Estimated by a model fitted to DFT

We ran surrogate r²SCAN+rVV10 on Fm-3m Ir(111) on I41/amd TiO2(112) (remark: this method failed a lab check: work of separation) and found that its work of interfacial separation is 1.1 J m⁻². We ran surrogate r²SCAN+rVV10 on body-centered cubic Na(110)/tetragonal NbRu(101) and found that its work of interfacial separation is 1.5 J m⁻². We ran surrogate r²SCAN+rVV10 on orthorhombic Pd$_3$Te$_2$(021)/tetragonal FePt(001) and found that its work of interfacial separation is 3.3 J m⁻². When cubic ZrMo$_2$(100)/cubic Laves phase YRh$_2$(100) is calculated with surrogate r²SCAN+rVV10, the work of interfacial separation is 5.5 J m⁻². When CdI2-type PdTe$_2$(0001)/trigonal Ni$_2$In$_3$(10-10) is calculated with surrogate r²SCAN+rVV10, the work of interfacial separation is 1.4 J m⁻². We ran surrogate r²SCAN+rVV10 on Pa-3 CuS2(110) on Fm-3m PbF2(110) (remark: this method failed a lab check: work of separation) and found that its work of interfacial separation is 0.5 J m⁻². We ran surrogate r²SCAN+rVV10 on cubic LuMg(100)/3C-Ag(110) and found that its work of interfacial separation is 2.8 J m⁻². When body-centered cubic Na(111)/trigonal Tm$_2$O$_2$S(0001) is calculated with surrogate r²SCAN+rVV10 (remark: this method failed a lab check: work of separation), the work of interfacial separation is 1.1 J m⁻². We ran surrogate r²SCAN+rVV10 on P21/m TaSe3(10-1) on P63/mmc Tm(0001) and found that its work of interfacial separation is 3 J m⁻². When A15 Cr$_3$Si(100)/orthorhombic ScGe(111) is calculated with surrogate r²SCAN+rVV10, the work of interfacial separation is 3.2 J m⁻². We ran surrogate r²SCAN+rVV10 on Au(111) on a CeO$_2$(111) substrate (remark: this method failed a lab check: a work of adhesion's change between two substrates) and found that its work of separation (WoS) is 0.7 J m⁻². When cubic C(100)/spinel MgSc$_2$S$_4$(100) is calculated with surrogate r²SCAN+rVV10, the work of interfacial separation is 2.4 J m⁻².